Rough figures, taken from calculations and perturbed at random.

What does approximate HSE give for the pairing energy (isolated defects minus complex) for neutral defects of a Ti_Al-Hf_Al pair in aluminium nitride? about 0.90 eV.
In approximate HSE, the pairing energy (isolated defects minus complex) for neutral defects associated with a Mg_Ga-Hf_Ga pair in β-gallium sesquioxide (C2/m) is 4.0 eV.
As for a Sc_Hf-N_O pair in monoclinic hafnium(IV) oxide (P21/c), the pairing energy (isolated defects minus complex) for neutral defects with approximate HSE comes out at 1.60 eV.
[approximate HSE] The pairing energy (isolated defects minus complex) for neutral defects for a Va_Ga-P_N pair in gallium mononitride (remark: P_N–v_Ga(0) can rearrange into a lower defect; P_N–v_Ga can rearrange into a lower defect) is 2.1 eV.
